Estimated by a model fitted to DFT

## KMgF3 (110)/Rh (111) interface
surrogate r2SCAN+rVV10 results
remark: this method failed a lab check: a work of adhesion's change between two substrates
interfacial work of separation: 0.5 J m-2

## hexagonal NiSb (10-10)/tetragonal SnO2 (100) junction
surrogate r2SCAN+rVV10 results
remark: this method failed a lab check: work of separation
interfacial work of separation: 0.6 J m-2

## tetragonal TiSb2 (101)/face-centered cubic Ag (100) junction
surrogate r2SCAN+rVV10 results
interfacial work of separation: 1.6 J m-2

## LiCl (110)/Pb (001) interface
surrogate r2SCAN+rVV10 results
remark: this method failed a lab check: a work of adhesion's change between two substrates
interfacial work of separation: 0.3 J m-2

## hexagonal Ta4AlC3 (0001)/C15 MgCu2 (100) junction
surrogate r2SCAN+rVV10 results
interfacial work of separation: 3.5 J m-2

## bcc Li (110)/hexagonal Ru2B3 (10-10) junction
surrogate r2SCAN+rVV10 results
interfacial work of separation: 2.9 J m-2

## hexagonal PbI2 (0001) [4H polytype]/chalcopyrite-type CuPN2 (100) junction
surrogate r2SCAN+rVV10 results
interfacial work of separation: 0.5 J m-2

## P-6m2 TaN(11-20) on R-3 ZnGeO3(0001)
surrogate r2SCAN+rVV10 results
remark: this method failed a lab check: work of separation
interfacial work of separation: 2.1 J m-2

## SnO2-terminated BaSnO3 (001)/Sb (0001) interface
surrogate r2SCAN+rVV10 results
remark: this method failed a lab check: a work of adhesion's change between two substrates
interfacial work of separation: 0.6 J m-2

## TaN (11-20) [P-6m2]/rhombohedral Bi2Te3 (0001) junction
surrogate r2SCAN+rVV10 results
remark: this method failed a lab check: work of separation
interfacial work of separation: 1.5 J m-2

## SnO2 (110)/Ba (110) interface
surrogate r2SCAN+rVV10 results
remark: this method failed a lab check: a work of adhesion's change between two substrates
interfacial work of separation: 2.4 J m-2

## Fm-3m LaSe(100) on I-43d Cu15Si4(100)
surrogate r2SCAN+rVV10 results
interfacial work of separation: 1.7 J m-2

## fcc Ac (111)/hexagonal BeO (10-10) junction
surrogate r2SCAN+rVV10 results
remark: this method failed a lab check: work of separation
interfacial work of separation: 0.9 J m-2

## fcc Co (100)/tetragonal BaS3 (001) junction
surrogate r2SCAN+rVV10 results
remark: this method failed a lab check: work of separation
interfacial work of separation: 2.8 J m-2

## trigonal Cs2PtC2 (11-20)/SiO2 (001) [P4_12_12] junction
surrogate r2SCAN+rVV10 results
interfacial work of separation: 2.1 J m-2

## hexagonal Dy (0001)/cubic PtSn2 (110) junction
surrogate r2SCAN+rVV10 results
interfacial work of separation: 2.6 J m-2

## hexagonal La (0001)/FeB-type ZrGe (110) junction
surrogate r2SCAN+rVV10 results
interfacial work of separation: 2.3 J m-2

## hexagonal AuSn (10-11)/α-Al (110) junction
surrogate r2SCAN+rVV10 results
interfacial work of separation: 2 J m-2

## Fm-3m Co(110) on P63/mmc Cr2AlC(0001)
surrogate r2SCAN+rVV10 results
interfacial work of separation: 5.1 J m-2

## WC-type ZrTe (11-20)/cubic Co2MnSi (110) junction
surrogate r2SCAN+rVV10 results
interfacial work of separation: 2.3 J m-2

## body-centered tetragonal In (101)/hexagonal perovskite Ba5Nb4O15 (0001) junction
surrogate r2SCAN+rVV10 results
remark: this method failed a lab check: work of separation
interfacial work of separation: 0.5 J m-2

## tetragonal TaMoN (001)/orthorhombic Cu3Sn (001) junction
surrogate r2SCAN+rVV10 results
interfacial work of separation: 1.3 J m-2

## face-centered cubic Ag (110)/CsCl-type SmRh (110) junction
surrogate r2SCAN+rVV10 results
interfacial work of separation: 2.3 J m-2

## Cu3Au-type PaIr3 (111)/MAX-phase Ti2GaN (0001) junction
surrogate r2SCAN+rVV10 results
interfacial work of separation: 5.8 J m-2